formula & symmetry & system & theory & remark & result \\
\hline
AgPd$_6$Mn & C2/m, monoclinic & - & ML-DFT-r2SCAN & - & shear elastic modulus 51 GPa \\
bismuth oxychloride (001) on top of gallium arsenide (100) & - & - & ML-r2SCAN+rVV10 with HSE06 band edges & - & barrier height for holes going from BiOCl to GaAs -3.58 eV \\
Ti3SnC2 & P63/mmc & (10-10) surface & ML-DFT-r2SCAN & - & surface energy γ 1.87 J m⁻² \\
amorphous In56Zn23Ga21 oxide & - & - & ML-DFT-r2SCAN & a learned potential made the glass & ε(0) 14.7 \\
In$_2$PtPdNi$_2$Ti$_2$ & P-4m2, tetragonal & - & ML-DFT-r2SCAN & - & shear elastic modulus 34.4 GPa \\
amorphous Mg30Ge10Se60 & - & - & ML-r2SCAN with HSE06's shift & a learned potential made the glass; this method failed a lab check & predicted E$_{Tauc}$ 2.27 eV \\
MnScInS3 & Cmcm & Cl on S's site & ML-r2SCAN+rVV10 with HSE06 band edges & further charges may be stable & transition level ε(+1/0) measured from the VBM 1.68 eV \\
C17H11IN6 & I-42m & - & ML-DFT-HSE06 & - & predicted VBM–CBM gap 3.61 eV \\
Sn$_5$Ti$_2$Sc & P4/mmm, tetragonal & - & ML-DFT-PBEsol & - & predicted VBM–CBM gap 0.00 eV \\
Nb & P63/mmc & dilute Cr solute & ML-DFT-r2SCAN & - & solution energy E$_{sol}$ (elemental solute reference) 0.52 eV \\
zinc-blende boron nitride & - & substitutional beryllium impurity at the boron site & ML-r2SCAN with HSE06 band edges & further charges may be stable & transition level ε(0/−1) measured from the VBM 0.44 eV \\
Ta2Fe10Si3Ge4As5 & Immm & - & ML-DFT-r2SCAN & - & shear elastic modulus 85 GPa \\
Ti$_2$SiO$_6$ (001) surface & P-1, triclinic & - & ML-DFT-r2SCAN & - & surface energy γ 0.49 J m⁻² \\
hafnium germanate (112) covered by titanium nitride (001) & - & - & ML-r2SCAN+rVV10 & this method failed a lab check & work of separation 1.86 J m⁻² \\
Sc$_2$TbO$_4$F & P4/mmm, tetragonal & - & ML-DFT-r2SCAN & - & shear elastic modulus 70 GPa \\
GaIn$_3$Mg$_2$Ca$_2$ & P1, triclinic & - & ML-DFT-r2SCAN & - & shear elastic modulus 26.9 GPa \\
a-Ge$_{0.54}$Ta$_{0.29}$B$_{0.17}$O$_{1.185}$N$_{0.584}$ & - & - & ML-r2SCAN+rVV10 & a learned potential made the glass & formation energy per atom -1.71 eV/atom \\
nickel antimonide deposited on amorphous hafnium silicate & - & - & ML-DFT-r2SCAN & a learned potential made the glass & unrelaxed interfacial separation energy per unit area 0.08 J m⁻² \\
CuLa$_5$S$_8$ & I-4, tetragonal & sulfur-on-copper antisite & ML-r2SCAN with HSE06 band edges & further charges may be stable & transition level ε(+1/0) measured from the VBM 0.75 eV \\
KTaO3/SrZrO3 on PbSnO3(001) & - & - & an ML model of a dielectric-dependent hybrid with spin–orbit coupling & this method failed a lab check & barrier height for holes going from KTaO$_3$ to SrZrO$_3$ 0.47 eV \\
SnAl$_4$S$_7$ (010) surface & Pc, monoclinic & - & ML-DFT-r2SCAN & - & surface energy γ 0.47 J m⁻² \\
Pb$_7$TiTa$_3$C$_3$ & Pmma, orthorhombic & - & ML-DFT-PBEsol & - & ρ(300 K) 20.9 uOhm cm \\
divanadium carbide (111) covered by calcium(111) & - & - & ML-r2SCAN+rVV10 & this method failed a lab check & work of separation 2.11 J m⁻² \\
Zr$_{52}$W$_{41}$Ni$_7$ metallic glass & - & - & ML-DFT-r2SCAN & a learned potential made the glass & volumetric mass density 10.95 g/cc \\